# Estimates from a network trained on simulations for known or invented materials (not calculations)

Calculations on In/Co site exchange in CoIn in P6/mmm, hexagonal (charge: 0) with ML-r2SCAN yield a defect formation energy E_form of a closely spaced antisite pair of 1.7 eV.
With ML-r2SCAN, we obtain for V/Sc site exchange in Sc₅VRu₆ in Cmmm, orthorhombic (charge: 0) a defect formation energy E_form of a closely spaced antisite pair of 0.6 eV.
Calculations on Ti/Co site exchange in Ti₂Co₃Zn₂ in R-3m, rhombohedral (charge: 0) with ML-r2SCAN yield a defect formation energy E_form of a closely spaced antisite pair of 1.0 eV.
Calculations on Cu/Rh site exchange in Cu₂RhF₆ in P4₂/mnm, tetragonal (charge: 0) with ML-r2SCAN yield a defect formation energy E_form of a closely spaced antisite pair of 0.4 eV.
With ML-r2SCAN, we obtain for Cd/Sc site exchange in ScCd₃ in R-3m, rhombohedral (charge: 0) a defect formation energy E_form of a closely spaced antisite pair of 1.1 eV.
Calculations on La and Zn on each other's sites in LaZn in Pm-3m (charge: 0) with ML-r2SCAN yield a defect formation energy E_form of a closely spaced antisite pair of 2.1 eV.
With ML-r²SCAN+rVV10, we obtain for Mo/Sn site exchange in Mo₂SnS₃ in Cmc2₁, orthorhombic (charge: 0) a defect formation energy E_form of a closely spaced antisite pair of 4.4 eV.
Calculations on Cu/La site exchange in CuLaO(PO₄) in Pnma, orthorhombic (charge: 0) with ML-r2SCAN yield a defect formation energy E_form of a closely spaced antisite pair of 3.3 eV.